Predictions of a model fitted to DFT for possibly hypothetical materials (not first-principles results):

formula & method & remark & electron barrier [eV] \\
\hline
Im-3m Mo(111) on Fm-3m Ar(100) & ML-r²SCAN+rVV10 with HSE06 band edges & this method failed a lab check & 2.77 \\